Values estimated by a neural network for known or invented materials (not simulated directly)

| Formula | Functional | Result |
|---|---|---|
| α-Li$_3$N (10$\bar{1}$0)/cubic Si (110) interface | ML-r2SCAN+rVV10 with HSE06 band edges | VBO (Li$_3$N relative to Si) -0.51 eV |
| NaCl-type LiI (110)/monoclinic ZrO$_2$ (110) interface, lattice match 2 | ML-r2SCAN+rVV10 with HSE06 band edges | VBO (LiI relative to ZrO$_2$) 1.81 eV |
| cubic CsH (110)/monoclinic SrBiO$_3$ (010) interface | ML-r2SCAN+rVV10 with HSE06 band edges | VBO (CsH relative to SrBiO$_3$) -0.60 eV |
| hexagonal GaS (0001)/Sc$_2$O$_2$Te (0001) (P6$_3$/mmc) interface, lattice match 2 | ML-r2SCAN+rVV10 with HSE06 band edges | VBO (GaS relative to Sc$_2$O$_2$Te) -1.88 eV |
| tetragonal YPO$_4$ (110)/tetragonal MgF$_2$ (101) interface | ML-r2SCAN+rVV10 with HSE06 band edges | VBO (YPO$_4$ relative to MgF$_2$) 1.77 eV |
| cubic Y$_2$Ti$_2$O$_7$ (100)/cubic C (100) interface | ML-r2SCAN+rVV10 with HSE06 band edges | VBO (Y$_2$Ti$_2$O$_7$ relative to C) -1.78 eV |
| MoSi2-type OsAl$_2$ (001)/cubic BAs (110) interface | ML-r2SCAN+rVV10 with HSE06 band edges | VBO (OsAl$_2$ relative to BAs) -0.49 eV |
| Pnma Sb2S3(100) on P21/c SrNb2O6(010) | ML-r2SCAN+rVV10 with HSE06 band edges | VBO (Sb$_2$S$_3$ relative to SrNb$_2$O$_6$) 2.25 eV |